Machine-learning estimates (not first-principles results).

We ran ML-r²SCAN on La3Pt8In3 in Immm and found that its DOS at the Fermi level (SOC included) is 0.421 per eV per atom.
When Zn11Ga6Ag2Sn in Cmm2 is calculated with ML-r²SCAN, the bulk modulus of elasticity is 74 GPa.
When a neutral O vacancy in TlMgSn2O6 in P21/c is calculated with ML-r2SCAN+U, the change in net magnetic moment per vacancy is -0.007 Bohr magnetons.
We ran ML-r²SCAN on Se2Pd6PtP in C2/m and found that its reflectivity at 633 nm is 55.9 %.
When glassy Al/Zn-doped HfO2 (17 cation % Al and 7 cation % Zn) is calculated with ML-r2SCAN with HSE06's shift (remark: a learned potential made the glass; this method failed a lab check), the real part of the refractive index at 633 nm is 2.033.
When CuBaO2 in P63/mmc is calculated with ML-r²SCAN, the magnetic transition temperature from mean-field theory (MFT) is 33 K.
When dithallium tritelluride (Tl2Te3) in I41md is calculated with ML-r2SCAN+rVV10, the hole effective mass along the c axis is 1.40 m₀.
We ran ML-r2SCAN shifted to the HSE06 gap+SOC on K2LaBiSe4 in P2/m and found that its index of refraction n for 589 nm light is 3.23.
When K3BiV2O8 in C2221 is calculated with ML-r2SCAN shifted to the HSE06 gap+SOC, the refractive index for 589 nm light polarised parallel to the c-axis is 2.02.
When InGa3(BO3)4 in R-3 is calculated with ML-r2SCAN shifted to the HSE06 gap+SOC, the index of refraction n for 589 nm light is 1.81.
When MnVP2O7 in C2 (T = 300 K) is calculated with ML-r2SCAN+U, the phonon thermal conductivity κph in grains of size 100 nm is 2.23 W/m-K.
When a neutral Ta vacancy in Ta4GeTe4 in Pbam (tantalum-rich environment) is calculated with ML-r2SCAN+rVV10, the E_f (unrelaxed) is 3.66 eV.